A fitted model's guesses for materials that may not exist (not first-principles results).

With ML-r²SCAN, we obtain for the (10-12) surface of Nb2PdBe3 (P63/mmc) a surface energy per unit area of 2.5 J m-2.
With ML-r²SCAN+rVV10, we obtain for the (011) surface plane of sulphuryl fluoride (Fmm2) a surface energy per unit area of 0.1 J m-2.